These calculated values have been blurred a little, so none is exact.

Property: electron barrier from the first layer into the second layer; system: the LaScO3–Pb0.5Ca0.5HfO3 heterointerface on LaScO3(001) (remark: this method failed a lab check: barrier for electrons); approximate dielectric-dependent hybrid + spin-orbit coupling value: about -0.97 eV.
Estimated electron barrier from the first layer into the second layer for MgS0.75Te0.25/MgSe on ZnSe0.0625Te0.9375(001) (approximate HSE06 + spin-orbit coupling): -0.07 eV.
The short answer is that the approximate HSE06 + spin-orbit coupling electron barrier from the first layer into the second layer for Hg0.25Mg0.75Se/Hg0.25Cd0.75Se on InP(001) is about -0.62 eV.
The approximate HSE06 + spin-orbit coupling prediction for the electron barrier from the first layer into the second layer of the Al0.4375In0.5625P–In0.3125Ga0.6875As0.8125P0.1875 heterointerface on InP(001) is about -0.42 eV.
The short answer is that the approximate HSE06 + spin-orbit coupling electron barrier from the first layer into the second layer for the GaSb–Ga0.125Al0.875Sb heterointerface on Al0.875Ga0.125Sb(001) is about 0.5 eV.
